Calculated results with some random noise added

* β-Si3N4, diffusing Zn interstitials with charge +2: approximate r2SCAN (remark: The lowest form's or the saddle's largest moves, in the smaller cell and then in HSE06, add up to over 0.8 Å, so HSE06's value is less sure) migration enthalpy (along [0 0 1]) 0.12 eV
* cubic diamond (C), As on the C sublattice directly beside C at an interstitial site: approximate HSE06 pair binding energy (As_C(+1) + C_i(+1) → As_C–C_i(+2)) 0.55 eV
* fluorite CaF2, Na_Ca-V_Ca pair: approximate HSE06 (remark: the host may rearrange around Na_Ca–v_Ca(0); the host may rearrange around v_Ca(0)) binding energy (positive if they attract) (Na_Ca(0) + v_Ca(0) → Na_Ca–v_Ca(0)) 0.78 eV
* beta-Ga2O3, Be on Ga's site next to N on O's site: approximate HSE06 (remark: Be_Ga–N_O(+6) has rearranged away from the named sites; the host may rearrange around Be_Ga–N_O(+6); Be_Ga–N_O(+6) may not be converged; Be_Ga–N_O(+4) has rearranged away from the named sites; Be_Ga–N_O(+4) may not be converged; the host may rearrange around Be_Ga–N_O(+4)) E(+6/+4) − E_VBM 0.37 eV
* α-Al2O3 in R-3c, nearest-neighbour configuration of C at a site normally held by Al and La at a site normally held by Al: approximate HSE06 (remark: C_Al–La_Al(-3) has rearranged away from the named sites; the host may rearrange around C_Al(-3)) binding energy (attraction positive) for C_Al(-3) + La_Al(0) → C_Al–La_Al(-3) 0.9 eV
* 4H-SiC, first-neighbour pair formed by the P-on-C substitution and S on the C sublattice: approximate HSE06 (remark: at or just beyond a band edge in HSE06) thermodynamic charge transition level (0/-1) from the valence band 3.31 eV
* Si2N2O in Cmc21, nearest-neighbor pair of substitutional P on the Si sublattice and C at a N site: approximate HSE06 binding energy of the pair in charge state 0 1.93 eV
* In2O3, Cl_O–V_O complex in charge state +3, bixbyite: approximate HSE06 hopping barrier for long-range diffusion (in all three dimensions) 1.95 eV
* monoclinic HfO2 in P21/c, Sc-on-Hf substitution with the Ti_Hf substitutional defect as its nearest neighbour: approximate HSE06 binding energy (attraction positive) for Sc_Hf(-1) + Ti_Hf(-1) → Sc_Hf–Ti_Hf(-2) -0.33 eV
* quartz (SiO2) in P3221, nearest-neighbour configuration of the Li_i defect and the Hf_Si substitutional defect: approximate HSE06 (remark: the host may rearrange around Hf_Si–Li_i(-1)) +1/-1 thermodynamic level below the CBM 1.58 eV
* cubic Y2O3 in Ia-3, Hf at an Y site paired with Si in place of one Y atom: approximate HSE06 complex binding energy for total charge -2 0.85 eV
* cubic GaP, Mg at a site normally held by Ga next to the V_Ga defect: approximate HSE06 (remark: Mg_Ga–v_Ga can rearrange into a lower defect; v_Ga can rearrange into a lower defect) energy released by the reaction Mg_Ga(-1) + v_Ga(-1) → Mg_Ga–v_Ga(-2) 0.49 eV
* TiO2 in P42/mnm, vacancy-assisted Ge on Ti sites (with V_Ti) in the -4 charge state, rutile: approximate HSE06 long-range migration barrier (along [0 0 1]) 1.64 eV
* HfSiO4 in I41/amd, single P atom replacing Si as a nearest neighbour of the Y-on-Hf substitution: approximate HSE06 binding energy for all-neutral constituents 6.59 eV
* MoS2 in P63/mmc, Ca_i with charge +2, bulk 2H: approximate r2SCAN (remark: r2SCAN's barrier changed by -0.28 eV from the smaller supercell to the larger, so it may not be converged in the cell's size) migration enthalpy (within the (0 0 1) plane) 1.43 eV
* GeO2 in P3121, interstitial P diffusion, α-quartz, charge -1: approximate r2SCAN (remark: In r2SCAN a form with the displaced host atom further from the guest, or the host further rearranged, lies up to 0.3 eV below the lowest compact form) migration barrier (in all three dimensions) 2.02 eV
* rutile SnO2, Sb_Sn substitutional defect adjacent to substitutional N on the O site: approximate HSE06 reaction energy gain for N_O(0) + Sb_Sn(+1) → N_O–Sb_Sn(+1) 0.17 eV
* HfZrO4 in Pc, complex of a single Y atom replacing Zr and W at a site normally held by Hf at nearest-neighbour separation, an ordered alloy: approximate HSE06 binding energy (attraction positive) for W_Hf(-2) + Y_Zr(-1) → W_Hf–Y_Zr(-3) 0.26 eV
* BN in F-43m, F migration by the vacancy mechanism, zinc-blende, on N's site, paired with a vacancy of N, charge +3: approximate r2SCAN (remark: The guest and the vacancy have formal charges of one sign, so they may repel, and be kept together only by the definition) migration enthalpy (in all three dimensions) 6.4 eV
* monoclinic ZrO2, substitutional Ta on the Zr sublattice paired with a vacant O site: approximate HSE06 binding energy (positive if they attract) (Ta_Zr(+1) + v_O(+2) → Ta_Zr–v_O(+3)) -0.62 eV
* hexagonal La2O3, F_O substitutional defect with Al at a site normally held by La as its nearest neighbour: approximate HSE06 binding energy for Al_La(0) + F_O(+1) → Al_La–F_O(+1) -0.02 eV
* InGaZnO4 in P2/m, Mg_Zn-O_i pair, an ordered alloy: approximate HSE06 reaction energy gain for Mg_Zn(0) + O_i(+1) + h⁺ → Mg_Zn–O_i(+2) 0.47 eV
* zinc-blende InP, Sn_In-V_P complex: approximate HSE06 pair binding energy (Sn_In(+1) + v_P(-1) → Sn_In–v_P(0)) 0.54 eV
* wurtzite ZnO, N replacing an O atom paired with S on the O site: approximate HSE06 (remark: N_O–S_O can rearrange into a lower defect) binding energy (positive if they attract) (N_O(-1) + S_O(0) → N_O–S_O(-1)) 0.18 eV
* wurtzite AlN, Sc on the Al sublattice directly beside the N interstitial: approximate HSE06 reaction energy gain for Sc_Al(0) + N_i(-3) → Sc_Al–N_i(-3) 0.69 eV
* Cu2O in Pn-3m, complex of the O vacancy and a vacant O site: approximate HSE06 binding energy of the complex formed via v_O(0) + v_O(0) + e⁻ → v_O–v_O(-1) 0.04 eV
* zinc-blende ZnS in F-43m, Cl on S's site next to a vacancy of S: approximate HSE06 binding energy (positive if they attract) (Cl_S(+1) + v_S(0) → Cl_S–v_S(+1)) -0.16 eV
* zinc-blende AlAs, Zr(i) with charge +1, unpaired electrons: 3: approximate r2SCAN (remark: If the spin changes on the way, to 1 unpaired electrons, the barrier in r2SCAN could be as low as 1.82 eV) activation energy for migration (in all three dimensions) 2.14 eV
* Si-I, Au atom occupying a Si site next to a Mn atom at an interstitial site: approximate HSE06 complex binding energy, Au_Si(-1) + Mn_i(0) → Au_Si–Mn_i(-1) 1.99 eV
* α-GaN, one C atom in place of a host N atom and substitutional C on the N site side by side: approximate HSE06 (remark: C_N–C_N(+4) may not be converged; the host may rearrange around C_N–C_N(+4)) (+4/+2) level measured from the valence band maximum 0.3 eV
* 2H-WSe2, nearest-neighbour pair of the Cl_Se substitutional defect and a single H interstitial: approximate HSE06 binding energy (positive if they attract) (Cl_Se(0) + H_i(0) + e⁻ → Cl_Se–H_i(-1)) 0.85 eV
* zinc-blende ZnTe, vacancy of Zn next to interstitial H: approximate HSE06 transition level for 0/-1 relative to the VBM -0.24 eV